Output of a DFT surrogate for known or invented materials (not first-principles results)

[ML-r2SCAN+rVV10] HfSi2N4 [P-3m1], (11-22) surface: IP = 5.67 eV
[ML-r2SCAN+rVV10] PbSnS2 [P21/m]: bulk modulus B_0 = 33.6 GPa
[ML-r²SCAN] Si (111) contacted by TaB, with interfacial Bi: areal energy density of the interface = 2.01 J/m2
[ML-r2SCAN with HSE06 band edges] triclinic Ag10Si4O13 [P-1, #2], P_Si defect (remark: further charges may be stable): (+1/0) charge transition level above the VBM = 1.59 eV
[ML-r²SCAN] orthorhombic actinium oxide (Ac2O3) [Pnma, #62]: α_V/3 at 300 K = 11.3 ×10⁻⁶ K⁻¹
[ML-RPBE] tetragonal Bi6Au3Li7 [P4bm, #100], (100) surface plane: hydrogen adsorption energy calculated with the RPBE functional = 0.21 eV
[ML-r²SCAN] orthorhombic ScLiCaTeS2 [Cmcm, #63]: m_h* = 0.46 mₑ
[ML-r²SCAN] hexagonal AgSm3SiS7 [P63, #173]: m_h* = 1.42 mₑ
[ML-r2SCAN+rVV10 with HSE06 band edges] Fm-3m TaC(100) on F-43m YPtSb(110), fit 3 (remark: this method failed a lab check): n-type Schottky barrier height = 0.76 eV
[ML-r2SCAN+rVV10 with HSE06 band edges] monoclinic ZrHfI8 [P2/c, #13], Hf_Zr defect, in the growth that favours it most (remark: further charges may be stable): formation energy ΔE_f with the Fermi level at the center of the bandgap = -0.02 eV
[ML-r²SCAN] ZnInGaSe2S2 [P1]: estimated E_gap = 2.06 eV
[ML-r²SCAN] cubic Ru2Hg2NiScNa2 [Fm-3m, #225]: bulk modulus B_0 = 90 GPa
[ML-r2SCAN with HSE06 band edges] ZnO (0001) contacted by V3Ge (remark: this method failed a lab check): n-type Schottky barrier height = -0.67 eV
[ML-r2SCAN+rVV10] monolayer arsenene contacted by Mo (110): energy per unit area to separate the interface into unrelaxed slabs = 2.06 J/m2
[ML-r2SCAN+rVV10] amorphous Si14Se44Te42 (remark: a learned potential made the glass): mass density ρ_m = 4.60 g/cc
[ML-r²SCAN] tetragonal Ag4PdCa5 [P4/mmm, #123]: shear modulus = 18.6 GPa
[ML-GGA-PBEsol] orthorhombic Fe3As2P [Pnma, #62]: estimated E_gap = 0.00 eV
[ML-r²SCAN] tetragonal ZnTiZr4 [P4/mmm, #123]: bulk modulus B_0 = 96 GPa
[ML-PBE0] rhombohedral ZrCs2TeO6 [R3, #146]: estimated E_gap = 5.13 eV
[ML-r²SCAN] Ti3Al2Zn2Te2O15 [C2/m], (100) surface: surface formation energy = 0.59 J/m2
[ML-r²SCAN] a-Fe61B32Cr7 (remark: a learned potential made the glass; the modulus is about 15% above a fully relaxed glass's): modulus of elasticity in tension = 206 GPa
[ML-r2SCAN with HSE06's shift] amorphous P46Nb32Zr22 oxide (remark: a learned potential made the glass; this method failed a lab check): estimated band gap energy by the Tauc method = 4.46 eV
[ML-r2SCAN+rVV10] tetragonal ScHo3Rb4S8 [I-42m, #121]: m_h* = 1.03 mₑ
[ML-HSE06 with spin-orbit coupling where it matters, over all directions] Cu3AlO6 [P-1]: effective mass of electrons = 1.76 mₑ
[ML-r2SCAN+rVV10] Zr (0001) on a polar orthorhombic hafnia-type ZrO2 (210) substrate (remark: this method failed a lab check): reversible work per unit area to separate the interface into two free surfaces = 2.13 J/m2
[ML-r2SCAN+rVV10] FrAgMoS4 [P4/n], (100) surface: IP = 5.64 eV
[ML-r2SCAN+rVV10] amorphous La71Y29 oxide (remark: a learned potential made the glass): modulus of elasticity in tension = 82 GPa
[ML-r²SCAN] tetragonal Ta3TiS2 [I41/a, #88]: shear modulus = 71 GPa
[ML-r2SCAN and HSE06] orthorhombic Cu3SrO4 [Cmmm, #65]: high-frequency relative permittivity = 4.53
[ML-r2SCAN+rVV10] Pt (111) on a Ta-terminated TaB2 (0001) substrate (remark: this method failed a lab check): reversible work per unit area to separate the interface into two free surfaces = 6.12 J/m2
[ML-r²SCAN] cubic IrZn2Si [F-43m, #216], neutral Vac_Zn defect, Zn-rich: formation energy = -0.62 eV
[ML-r²SCAN] monoclinic Sn2SrAs2 [P2/m, #10]: static k value = 19.7